Throughout this document, values are a machine-learned model's estimates of what the named functional would produce, not calculations or measurements. Some random noise has been added.

Evaluating the incremental interstitial binding energy for one Na atom in an interstitial position trapped by the Sn4V complex in germanium (remark: all defects neutral) with ML-HSE06 gives 1.07 eV.
For a system consisting of the Au(001)-on-β-gallia-type Ga2O3(010) interface carrying 5.8 atoms/nm² of C (remark: not checked against measurements), the ML-r2SCAN relaxed separation work (lower of the values for leaving the impurity on the film or on the substrate) is 0.6 J/m2.
With ML-HSE06, the total binding energy (energy released on assembling the neutral cluster from isolated neutral defects) for the dopant-decorated vacancy TeSnV in Ge is 2.6 eV.
What does ML-HSE06 give for the binding energy of the added interstitial of one Ag atom in an interstitial position trapped by a vacancy with three Ga on neighbouring lattice sites in silicon (remark: all defects neutral)? 3.25 eV.
Property: interface segregation energy (referenced to the dopant inside the semiconductor, negative if the best interface site attracts it); system: GdSi on Ge(110) with Te on a host lattice site at the interface (remark: an idealized interface); ML-r2SCAN value: -4.2 eV.
For a system consisting of P on the Ge sublattice placed at the Er3Si5-on-Ge(001) interface (remark: an idealized interface), the ML-r2SCAN solute segregation energy (energy with the dopant at its preferred interface site less that with it in the semiconductor) is -1.6 eV.
Evaluating the defect binding energy (pair and separate parts all uncharged, positive means bound) for an interstitial Zr atom as a nearest neighbour of the Ba-on-Ce substitution in CeO2 with ML-HSE06 gives about 3.6 eV.
When Cd substituting for Ge in the first coordination shell of the Ag_Ge substitutional defect in SiGe (F-43m) (remark: all defects neutral) is treated with ML-HSE06, the binding energy is about 0.5 eV.
In this work, the complex binding energy (sum of the two neutral formation energies minus that of the neutral pair) for Re substituting for Ge next to B substituting for Ge in SiGe, ordered as zinc blende (the real alloy is random) at the ML-HSE06 level is about 0.22 eV.
For the energy of segregation (dopant at the optimal interface site minus dopant in the semiconductor) for an interface between CaGe (CrB type) and Si(110) containing N substituting for Si (remark: an idealized interface), the ML-r2SCAN value is about -2.64 eV.
For the work of separation (relaxed separated slabs minus the joined interface, per unit area, with the impurity on its preferred side) of an interface holding F at 0.65 monolayer coverage between Ru(0001) and andalusite-type Al2SiO5(001) (remark: this method failed a lab check: a work of adhesion's change between two substrates), ML-r2SCAN+rVV10 yields 1.1 J/m².
Entry for the 1NN complex of Ag occupying one Ge site with Se occupying one Ge site in SiGe, ordered as zinc blende (the real alloy is random) (remark: all defects neutral): ML-HSE06 defect-pair binding energy = 1.4 eV.
Evaluating the dopant segregation energy (best interface site relative to the semiconductor interior, negative if the interface is preferred) for an extra Cu atom between lattice sites at the interface between amorphous La0.6Sc0.4O1.5 and SiGe(001) (remark: an idealized interface; a learned potential made the glass) with ML-r2SCAN gives -0.73 eV.
The ML-HSE06 result for the incremental binding energy (separate cluster and interstitial minus the combined complex, all neutral) of a single Au interstitial held at the vacancy-centred Be3V cluster in Ge (Fd-3m) is 4.8 eV.
Method: ML-r2SCAN; property: relaxed work of separation; structure: In(101) deposited over a sheet density of 5.0e14 F atoms per cm² on MnP-type NiSi(011) (remark: not checked against measurements); value: 0.8 J/m2.
Note on the W(110)/Hf-ended aluminium diboride-type HfB2(0001) boundary decorated with O at a coverage of 0.50 ML (remark: this method has passed no lab check, and failed one on pairs that react): relaxed film-substrate work of separation with ML-r2SCAN+rVV10 is 2.45 J/m2.
Within ML-HSE06, the binding energy (drop in energy from two distant neutral defects to one neutral pair) for Mo occupying one Ge site directly beside H on a host lattice site in Ge (Fd-3m) comes to 1.8 eV.
